# Neural-network predictions for materials that may not exist (not first-principles results)

interface of ZnO with Ga0.6875Al0.3125N (substrate: GaN(0001)) by ML-HSE06 + spin-orbit coupling (remark: this method failed a lab check) → valence band step from Al0.3125Ga0.6875N to ZnO 0.31 eV
interface of AlP with Sn0.0625Ge0.9375 (substrate: Al0.6875Ga0.3125P(001)) by ML-HSE06 + spin-orbit coupling (remark: this method failed a lab check) → valence band step from Ge0.9375Sn0.0625 to AlP -2.06 eV
MgSe0.75Te0.25/In0.9375Ga0.0625As on AlSb(001) by ML-HSE06 + spin-orbit coupling (remark: this method failed a lab check) → valence band step from In0.9375Ga0.0625As to MgSe0.75Te0.25 -1.22 eV
interface of InAs with GaSb0.1875P0.8125 (substrate: InP(001)) by ML-HSE06 + spin-orbit coupling (remark: this method failed a lab check) → valence band step from GaP0.8125Sb0.1875 to InAs -0.03 eV
Zn0.8125Mg0.1875S0.125Se0.875/Zn0.1875Mg0.8125Se on InSb(001) by ML-HSE06 + spin-orbit coupling (remark: this method failed a lab check) → valence band step from Zn0.1875Mg0.8125Se to Zn0.8125Mg0.1875S0.125Se0.875 0.57 eV
interface of Ge with Si0.625Ge0.25Sn0.125 (substrate: GaAs(001)) by ML-HSE06 + spin-orbit coupling (remark: this method failed a lab check) → valence band step from Si0.625Ge0.25Sn0.125 to Ge 0.32 eV
In0.625Ga0.375As/GaAs on In0.0625Al0.9375As(001) by ML-HSE06 + spin-orbit coupling (remark: this method failed a lab check) → valence band step from GaAs to In0.625Ga0.375As 0.18 eV
interface of In0.3125Ga0.6875As0.1875Sb0.8125 with In0.5625Al0.4375As0.9375P0.0625 (substrate: Al0.5625Ga0.4375As(110)) by ML-HSE06 + spin-orbit coupling (remark: this method failed a lab check) → valence band step from In0.5625Al0.4375As0.9375P0.0625 to In0.3125Ga0.6875As0.1875Sb0.8125 1.18 eV
interface of AlSb0.5As0.5 with Cd0.9375Mg0.0625S0.75Te0.25 (substrate: GaSb(001)) by ML-HSE06 + spin-orbit coupling (remark: this method failed a lab check) → valence band step from Cd0.9375Mg0.0625S0.75Te0.25 to AlAs0.5Sb0.5 0.86 eV
interface of InP0.625As0.375 with MgS0.5Se0.25Te0.25 (substrate: AlAs(001)) by ML-HSE06 + spin-orbit coupling (remark: this method failed a lab check) → valence band step from MgS0.5Se0.25Te0.25 to InAs0.375P0.625 1.01 eV
interface of AlP0.375As0.625 with In0.0625Ga0.9375As0.0625P0.9375 (substrate: GaP0.625Sb0.375(001)) by ML-HSE06 + spin-orbit coupling (remark: this method failed a lab check) → valence band step from In0.0625Ga0.9375As0.0625P0.9375 to AlAs0.625P0.375 -0.42 eV
interface of GaSb0.625As0.375 with Zn0.625Hg0.375Se (substrate: ZnSe(001)) by ML-HSE06 + spin-orbit coupling (remark: this method failed a lab check) → valence band step from Hg0.375Zn0.625Se to GaAs0.375Sb0.625 1.15 eV
interface of Ga0.125In0.875As with Hg0.1875Zn0.1875Mg0.625S (substrate: GaAs(110)) by ML-HSE06 + spin-orbit coupling (remark: this method failed a lab check) → valence band step from Hg0.1875Zn0.1875Mg0.625S to In0.875Ga0.125As 2.11 eV
interface of Ga0.25In0.75As with InP0.5625As0.4375 (substrate: In0.5625Ga0.4375As(001)) by ML-HSE06 + spin-orbit coupling (remark: this method failed a lab check) → valence band step from InAs0.4375P0.5625 to In0.75Ga0.25As 0.23 eV
In0.5Al0.3125Ga0.1875As/AlAs0.4375Sb0.5625 on InP(001) by ML-HSE06 + spin-orbit coupling (remark: this method failed a lab check) → valence band step from AlAs0.4375Sb0.5625 to In0.5Al0.3125Ga0.1875As -0.22 eV
interface of InP with Cd0.375Mg0.625S0.75Se0.125Te0.125 (substrate: InP(001)) by ML-HSE06 + spin-orbit coupling (remark: this method failed a lab check) → valence band step from Cd0.375Mg0.625S0.75Se0.125Te0.125 to InP 0.76 eV
interface of GaSb0.1875As0.8125 with GaAs (substrate: Ge(110)) by ML-HSE06 + spin-orbit coupling (remark: this method failed a lab check) → valence band step from GaAs to GaAs0.8125Sb0.1875 0.32 eV
interface of Hg0.4375Cd0.5625S0.375Se0.625 with CdTe0.5Se0.5 (substrate: In0.625Al0.375As(001)) by ML-HSE06 + spin-orbit coupling (remark: this method failed a lab check) → valence band step from CdSe0.5Te0.5 to Hg0.4375Cd0.5625S0.375Se0.625 -0.54 eV
interface of In0.3125Al0.125Ga0.5625N with Zn0.625Mg0.375O (substrate: GaN(10−10)) by ML-HSE06 + spin-orbit coupling (remark: this method failed a lab check) → valence band step from Mg0.375Zn0.625O to In0.3125Al0.125Ga0.5625N 0.49 eV
interface of Ga0.5In0.5P with Al0.6875In0.3125P (substrate: AlAs0.5625P0.4375(001)) by ML-HSE06 + spin-orbit coupling (remark: this method failed a lab check) → valence band step from In0.3125Al0.6875P to In0.5Ga0.5P 0.41 eV
In0.3125Ga0.6875As0.75Sb0.25/AlSb on GaSb(001) by ML-HSE06 + spin-orbit coupling (remark: this method failed a lab check) → valence band step from AlSb to In0.3125Ga0.6875As0.75Sb0.25 0.20 eV
In0.5Al0.25Ga0.25Sb/InAs0.9375Sb0.0625 on InP(001) by ML-HSE06 + spin-orbit coupling (remark: this method failed a lab check) → valence band step from InAs0.9375Sb0.0625 to In0.5Al0.25Ga0.25Sb 0.69 eV
interface of In0.125Ga0.875As0.8125P0.1875 with Al0.25In0.75P (substrate: Al0.75Ga0.25As(001)) by ML-HSE06 + spin-orbit coupling (remark: this method failed a lab check) → valence band step from In0.75Al0.25P to In0.125Ga0.875As0.8125P0.1875 0.47 eV
interface of In0.5625Ga0.4375As0.0625P0.9375 with InP (substrate: GaAs(001)) by ML-HSE06 + spin-orbit coupling (remark: this method failed a lab check) → valence band step from InP to In0.5625Ga0.4375As0.0625P0.9375 -0.11 eV